# Estimates from a network trained on simulations for known or invented materials

With ML-r²SCAN, we obtain for a-Sn0.59Ca0.35In0.06O1.62 (remark: a learned potential made the glass) a static dielectric constant ε0 of 13.9.
Calculations on P6/mmm NbAu2(10-10) on I-42d CuAlTe2(110) with ML-r2SCAN+rVV10 with HSE06 band edges (remark: this method failed a lab check) yield a Schottky barrier height for electrons of 1.34 eV.
Calculations on the (010) surface of U2Ta5Fe3Co10Ge4 (P-4m2, No. 115) with ML-RPBE yield an E_ads of COOH (RPBE) of -1.47 eV.
Calculations on Cs2HgGe (Cmcm) (temperature: 300) with ML-r²SCAN yield an isotropic average of the lattice thermal conductivity tensor at 300 K without isotopic disorder (phonon Boltzmann equation, r2SCAN meta-GGA) of 0.42 W/(m·K).
Calculations on CdSc4P4Se (R3m) (at 300 K) with ML-r²SCAN yield a κ_lat without phonon-isotope scattering of 6.2 W/(m·K).
With ML-HSE06, we obtain for Na2Sr4Sn7P2O24 (P-1, No. 2) a predicted energy band gap of 4.25 eV.
With ML-r²SCAN, we obtain for Ni4Ag5In (P-3m1, No. 164) a Drude plasma frequency of 5.27 eV.
Calculations on a-Hf0.52Zr0.25Mg0.23O1.77 with ML-r2SCAN+rVV10 (remark: a learned potential made the glass) yield a formation energy relative to the pure elements of -3.58 eV per atom.
Calculations on monolayer WS2 on WSi2(110) with ML-r2SCAN+rVV10 yield an unrelaxed work of adhesion of 0.69 J m-2.
With ML-r²SCAN, we obtain for the (31-1) surface of Ti2Cr2C3 (C2/m, No. 12) a vacuum work function of 4.16 eV.
Calculations on MgPdP2O7 (Imma) with ML-r²SCAN (remark: without LO-TO splitting) yield a maximum zone-center phonon frequency (no LO-TO splitting) of 1218 cm⁻¹.
With ML-r²SCAN, we obtain for the (100) surface of ZrWO4 (Pnna) (from the bulk band edges) an ionisation energy of 4.78 eV.